# Estimates from a network trained on simulations for possibly hypothetical materials (not first-principles results)

Calculations on the (102) face of SrBiSe<sub>2</sub>F (P4/nmm) (from the bulk band edges) with ML-r2SCAN+rVV10 yield an ionization energy of 4.99 eV.

With ML-r2SCAN, we obtain for melt-quenched amorphous ZnGeAlO<sub>x</sub> (Zn:Ge:Al = 64:19:17) (remark: a learned potential made the glass) a static k value of 10.9.

Calculations on oxygen vacancy (V<sub>O</sub>) diffusion in ZnSnO<sub>3</sub> (zinc metastannate) (Imma) (ion charge: -2, path: the easiest) with ML-r2SCAN on a learned potential's paths yield a migration energy of 0.91 eV.

With ML-BEEF-vdW, on RPBE's structures, we obtain for the (131) face of Hf<sub>2</sub>B<sub>3</sub> (Cmcm) an OOH adsorption energy (BEEF-vdW) of 1.52 eV.

Calculations on a nitrogen-for-oxygen substitution in Ca<sub>2</sub>MgO<sub>3</sub> (Cmc2<sub>1</sub>) with ML-HSE06 (remark: further charges may be stable) yield a (−1/0) acceptor level above the valence band of 2.61 eV.

Calculations on YPb2 on ZnS(001) with ML-r2SCAN yield an interfacial energy γ of -0.80 J m-2.

With ML-r2SCAN+rVV10, we obtain for Mg<sub>3</sub>ZnP<sub>3</sub> (P2<sub>1</sub>) (remark: without LO-TO splitting) a highest-frequency Γ mode without LO–TO splitting of 405 cm⁻¹.

With ML-r2SCAN, we obtain for TaIr on diamond(110) an interfacial energy γ of 4.11 J m-2.